Estimates, from a fitted model

Importantly, the ML-estimated elastic constant C12 of Mo3Sb6.2Al0.8 is 74 GPa. Exercise 4. Use the fact that the ML-estimated elastic constant C12 of Pt2GdB2C is 124 GPa. Among its properties, Pt0.8Rh0.2 has an ML-estimated C12 of 170 GPa.